Approximate values: calculated results with some random noise added.

Modelling Pnma Sb2S3(100) on Pnma SrH2(100) with approximate r2SCAN+rVV10 with HSE06 band edges, one finds that the valence band lineup (Sb$_2$S$_3$ measured from SrH$_2$) is about 0.62 eV.
Based on approximate r²SCAN, the (2+/+) charge transition level above the VBM for a Se–Sn defect pair (Se$_\text{Si}$–Sn$_\text{Si}$) in diamond cubic elemental silicon (Fd$\bar{3}$m) is estimated at about 0.0 eV.
The short answer is that the approximate r2SCAN with hybrid band edges hole barrier height for the GaN–a-Ti$_{0.7}$B$_{0.3}$O$_{1.59}$N$_{0.18}$ interface (remark: a learned potential made the glass) is about 0.3 eV.
The binding energy for Al$_\text{Zr}$ (q = 0) + Ge$_\text{Zr}$ (q = +1) -> (Al$_\text{Zr}$–Ge$_\text{Zr}$) (q = +1) (positive means attraction) that approximate PBE0 assigns to Al on Zr's site next to Ge on Zr's site in monoclinic ZrO2 (P21/c) (remark: the host may rearrange around Al_Zr–Ge_Zr(+1)) is 0.49 eV.
In this work, the relative energy of the most stable configuration found at 3.21 Å separation (q = -2, closest pair set to zero) for an Al–C defect pair (Al$_\text{Si}$–C$_\text{N}$) in sinoite (disilicon dinitride oxide) at the approximate r²SCAN level is about -0.82 eV.
For a S–vacancy defect pair (S$_\text{O}$–V$_\text{Hf}$) in baddeleyite-type hafnium(IV) oxide (remark: S_O–v_Hf can rearrange into a lower defect), the metastable (2−/3−) charge transition level above the VBM at the approximate HSE06 level of theory is about 3.89 eV.
In this work, the (6+/5+) charge transition level above the VBM for a N–Cu defect pair (N$_\text{O}$–Cu$_\text{i}$) in monoclinic hafnium(IV) oxide (remark: the host may rearrange around N_O–Cu_i(+6); N_O–Cu_i(+6) may not be converged; N_O–Cu_i(+5) may not be converged) at the approximate r²SCAN level is about 0.27 eV.
The hole barrier height that approximate r2SCAN with hybrid band edges assigns to the InGaAs$_2$–a-AlO$_{1.09}$N$_{0.27}$ interface (remark: a learned potential made the glass; this method failed its lab check) is about 2.48 eV.
Our approximate r2SCAN+rVV10 with HSE06 band edges estimate of the valence band lineup (ZnAl$_2$Se$_4$ measured from InN) for hexagonal InN (10$\bar{1}$0) covered by tetragonal ZnAl$_2$Se$_4$ (100) is about -0.04 eV.
At the approximate HSE06 level, the (0/−) charge transition level above the VBM for a vacancy of B next to interstitial H in cubic BAs (F-43m) is 0.5 eV.
Approximate r²SCAN relative energy of the most stable configuration found at 4.93 Å separation (q = 0, closest pair set to zero) for a selenium divacancy (V$_\text{Se}$–V$_\text{Se}$) in 2H-tungsten(IV) selenide: 0.64 eV.
The approximate r²SCAN value of the binding energy for Ca$_\text{Y}$ (q = -1) + F$_\text{O}$ (q = +1) -> (Ca$_\text{Y}$–F$_\text{O}$) (q = 0) (positive means attraction) for a Ca–F defect pair (Ca$_\text{Y}$–F$_\text{O}$) in bixbyite yttrium sesquioxide is about 0.71 eV.
Using approximate r2SCAN (VASP, relaxed, force limit: 0.01), we find that the segregation energy with respect to a bulk site for the Ga-for-Si substitution in layer 2 of a-Ti$_{0.50}$Si$_{0.50}$/Si interface sample 19 (site 4, NN: 1 Ti + 4 Si) is -0.9 eV.
